Machine-learning estimates for possibly hypothetical materials (not calculations).

## BaPdCu(11-22) surface [P-6m2, hexagonal]
ML-RPBE results
RPBE adsorption energy of O: -0.69 eV

## Ni3FeN [Fmm2], (110) surface
ML-r2SCAN results
*CO adsorption energy ΔE from r2SCAN: -2.08 eV

## HfCu₂Mg(110) surface [Fm-3m, cubic]
an ML model of the study of adsorption in HSE06+D4 (starting from r2SCAN's structures) results
E_ads of CO (HSE06+D4): -2.72 eV

## NdO₂P₂(001) surface [I4/mmm, tetragonal]
an ML model of the study of adsorption in HSE06 (starting from r2SCAN's structures) results
HSE06 adsorption energy of F: -1.02 eV

## Y₂Pd₂Sn(010) surface [Cmmm, orthorhombic]
ML-r2SCAN results
*H₂O adsorption energy ΔE from r2SCAN: -0.88 eV

## Ca₂SnN₂(110) surface [P4₂/mbc, tetragonal]
an ML model of the study of adsorption in HSE06+D4 (starting from r2SCAN's structures) results
H adsorption energy (HSE06+D4): -1.12 eV

## Cr3FeO6 [Cmc21], (110) surface
ML-RPBE results
RPBE adsorption energy of C: 3.65 eV

## LiYCd2Te4 [P3m1], (11-20) surface
an ML model of the study of adsorption in HSE06+D4 (starting from r2SCAN+rVV10's structures) results
E_ads of CO (HSE06+D4): -0.62 eV